Learned estimates of DFT results.

Crystal  Space group  Functional  Unscreened plasma frequency [eV]
Sr₆LaGa₃Co₁₁Sb₃  P-3m1  ML-r2SCAN meta-GGA  2.1